ML-r2SCAN gives tetragonal W₃Ir₁₂Ge (P4/mmm, no. 123) a bulk elastic modulus of 348 GPa.
ML-r2SCAN gives hexagonal CuZn₃(112̄0) (P6₃/mmc, no. 194) a surface energy γ of 1.10 J/m^2.
an ML model of a dielectric-dependent hybrid + SOC predicts that the interface of Ba₀.₅Sr₀.₅Zr₀.₂₅Hf₀.₇₅O₃ with SrHfO₃ on a (001) NaNbO₃ substrate (remark: this method failed a lab check) has a valence band offset ΔE_v (positive if lower in SrHfO₃) of 0.04 eV.
ML-r²SCAN+rVV10 gives AlSb (110) on ferroelectric orthorhombic ZrO₂ (110), lattice match 2 (remark: this method failed a lab check) a work of separation (WoS) of 1.09 J/m^2.
ML-r²SCAN+rVV10 with HSE06 band edges predicts that a film of Ba₂BiSbO₆ (112̄0) on BaHBr (001) has a valence band offset ΔE_v (positive if lower in BaHBr) of 0.14 eV.
ML-r²SCAN+rVV10 gives ZrRu (110) on YCu₅ (0001) (remark: this method failed a lab check) a work of separation (WoS) of 3.69 J/m^2.
ML-HSE06 + SOC gives the interface of In₀.₆₂₅Ga₀.₃₇₅As₀.₁₈₇₅P₀.₈₁₂₅ with Hg₀.₁₈₇₅Zn₀.₁₂₅Cd₀.₂₅Mg₀.₄₃₇₅S₀.₇₅Se₀.₂₅ on a (001) InP substrate (remark: this method failed a lab check) a conduction band offset ΔE_c (positive if lower in In₀.₆₂₅Ga₀.₃₇₅As₀.₁₈₇₅P₀.₈₁₂₅) of 0.02 eV.
ML-r2SCAN predicts that a-HfSiO₄ with an Os₃Y overlayer (remark: a learned potential made the glass; this method failed a lab check) has an eWF of 3.85 eV.
ML-r²SCAN+rVV10 predicts that monoclinic Mg₃Se₃N₄O₁₅ (C2/c, no. 15) has an estimated band-gap energy of 3.56 eV.
ML-r²SCAN+rVV10 gives hexagonal CaAgSb(101̄0) (P6₃mc, no. 186) an ionisation energy of 2.96 eV.
ML-r²SCAN with hybrid band edges predicts that the a-Nb₂Sr₂O₇/monolayer WS₂ interface (remark: a learned potential made the glass; this method failed a lab check) has a conduction band offset (Nb₂Sr₂O₇ minus WS₂) of 2.27 eV.
ML-r²SCAN+rVV10 predicts that amorphous Sb₃₅As₄Se₆₁ (remark: a learned potential made the glass) has a mass per unit volume of 5.14 g/cm^3.
ML-r²SCAN+rVV10 with HSE06 band edges gives a film of NiGe (001) on CuInSe₂ (101) (remark: this method failed a lab check) a φ_Bn of 0.01 eV.
ML-r²SCAN+rVV10 gives monoclinic CsLiAl₂Te₂Se₂ (C2/m, no. 12) an effective mass of holes of 1.07 m₀.
ML-r2SCAN gives orthorhombic Lu₂Ir₅B₄(011) (Fmmm, no. 69) a surface energy γ of 2.20 J/m^2.
ML-r²SCAN+rVV10 gives the TaS₂/monolayer HfSe₂ junction a rigid work of separation of 0.26 J/m^2.
ML-r²SCAN+rVV10 with HSE06 band edges predicts that a film of MoSi₂ (001) on BaB₂Se₆ (001) (remark: this method failed a lab check) has a φ_Bn of 1.21 eV.
ML-HSE06 + SOC gives the interface of Al₀.₅₆₂₅Ga₀.₄₃₇₅As₀.₆₈₇₅Sb₀.₃₁₂₅ with GaAs₁₋ₓPₓ (x = 0.1875) on a (001) GaAs₀.₀₆₂₅P₀.₉₃₇₅ substrate (remark: this method failed a lab check) a conduction band offset ΔE_c (positive if lower in Al₀.₅₆₂₅Ga₀.₄₃₇₅As₀.₆₈₇₅Sb₀.₃₁₂₅) of 0.38 eV.
ML-r2SCAN gives orthorhombic YPt₂Si₃ (Cmcm, no. 63) a ħω_p of 3.54 eV.
ML-r2SCAN gives rhombohedral K₂TiTe₃O₁₂ (R3̄m, no. 166) an E_form of -1.70 eV/atom.
ML-r²SCAN+rVV10 predicts that amorphous Mg71Al22Co7 oxide (remark: a learned potential made the glass) has a mass per unit volume of 3.13 g/cm^3.
ML-HSE06 gives ScGeO2F2 (Pmm2) an estimated band-gap energy of 4.48 eV.
ML-HSE06 gives monoclinic FeBiO₂F₂(301) (C2/c, no. 15) (from the bulk band edges) an ionisation energy of 7.75 eV.
ML-HSE06 predicts that monoclinic NaLi₄TaO₅ (P2₁, no. 4) has an estimated band-gap energy of 6.03 eV.
ML-r2SCAN gives hexagonal ZrGe₂N₄ (P6₁, no. 169) an E_form of -0.61 eV/atom.
ML-r²SCAN+rVV10 gives monoclinic Sr₃₅HfTe₁₄HN₁₅ (C2/m, no. 12) a G-modulus of 29.5 GPa.
ML-r²SCAN+rVV10 gives amorphous 50Ta₂O₅–38.7B₂O₃–11.3SiO₂ (mol%) (remark: a learned potential made the glass) a tensile modulus of 70 GPa.
ML-r²SCAN+rVV10 predicts that trigonal PrTbTe₂ (P3̄m1, no. 164) has a G-modulus of 29.4 GPa.
an ML model of a dielectric-dependent hybrid + SOC predicts that the interface of SrₓCa₁₋ₓZrO₃ (x = 0.5) with KₓNa₁₋ₓSbO₃ (x = 0.5) on a (001) AgTaO₃ substrate (remark: this method failed a lab check) has a valence band offset ΔE_v (positive if lower in K₀.₅Na₀.₅SbO₃) of 0.25 eV.
ML-r²SCAN+rVV10 gives F-43m AlP(110) on P63/mmc LiO(0001) (remark: this method failed a lab check) a work of separation (WoS) of 0.73 J/m^2.
ML-r²SCAN with HSE06 band edges gives Pd substituting for In (Pd_In) in tetragonal CuZn₂InS₄ (I4̄2m, no. 121) (in the growth environment that most promotes this defect) (remark: further charges may be stable) a formation energy (E_F = E_g/2) of 1.21 eV.
ML-r2SCAN predicts that orthorhombic RbKAuBi (Ama2, no. 40) has an effective mass of holes of 1.76 m₀.